compound & space group & method & remark & result \\
\hline
Al0.5625Ga0.4375As/ZnS0.3125Se0.5625Te0.125 on GaAs0.5P0.5(001) & - & ML-HSE06 with spin–orbit coupling & this method failed a lab check & electron barrier from the first layer into the second -0.2 eV \\
Be4HgI10(0001) slab & P6522 & ML-r2SCAN+D4 & - & ionization energy 6.4 eV \\
ZnSi2Ge2Rh8W3 & P1 & ML-DFT (r2SCAN) & - & estimated band gap 0.0 eV \\
trigonal PtSe2(0001)/monoclinic La2Si2O7(011) & - & ML-r2SCAN+rVV10 with HSE06 band edges & this method failed a lab check & electron barrier 5.4 eV \\